(100) TiTaNbO₄N₂ surface in P1̄
functional: ML-r²SCAN
E_vac − E_VBM: 7.0 eV

(113̄) Ba₂MgWO₆ surface in P2₁/c
functional: ML-r²SCAN
E_vac − E_VBM: 5.6 eV

Ba4Ca2Hf3P6N18 in P1, (1-31) surface
functional: ML-r²SCAN
E_vac − E_VBM: 3.6 eV

SeMo3Cl6Br2 in P63/mmc, (0001) surface
functional: ML-r2SCAN+rVV10
E_vac − E_VBM: 6.2 eV

(111̄) LuMoO₄ surface in P2/c
functional: ML-r2SCAN+U
E_vac − E_VBM: 5.2 eV

C2H4LiO5P in P21/c, (11-3) surface
functional: ML-r²SCAN
E_vac − E_VBM: 7.0 eV

NaO2 in C2/m, (001) surface
functional: ML-r2SCAN+rVV10
E_vac − E_VBM: 4.3 eV

La4SbO4Cl in P2/m, (11-1) surface
functional: ML-r2SCAN+D4
E_vac − E_VBM: 3.2 eV

(001) GdPS surface in Pnma
functional: ML-r2SCAN+rVV10
E_vac − E_VBM: 5.7 eV

(021) PtV₂O₆ surface in C2/c
functional: ML-r2SCAN+U+rVV10
E_vac − E_VBM: 6.7 eV

(100) BeGeP₂ surface in Pna2₁
functional: ML-r²SCAN
E_vac − E_VBM: 5.5 eV

Sc2O(O2)2 in C2/m, (001) surface
functional: ML-r²SCAN
E_vac − E_VBM: 6.9 eV